Rough figures, taken from calculations and perturbed at random

Al in place of one Hf atom next to a V_O vacancy in HfO2 (Pca21) was studied in approximate HSE06, where its defect-pair binding energy for Al_Hf(-1) + v_O(-2) → Al_Hf–v_O(-3) equals -0.22 eV.
N on O's site next to Zn on In's site in bixbyite In2O3 was studied in approximate HSE06, where its +1/-1 thermodynamic level (from VBM) equals 2.16 eV.
Within approximate r2SCAN, Sn_Si bound to a nearest-neighbour Si vacancy with charge 0 in 4H-SiC (unpaired electrons: 2) is found to have a migration barrier (within the (0 0 1) plane) of 5.43 eV.
The Cl_S-V_W pair in bulk 2H-WS2 was studied in approximate HSE06 (remark: v_W(-3) may not be converged), where its Fermi-level-dependent binding energy at the conduction band's bottom equals 2.28 eV.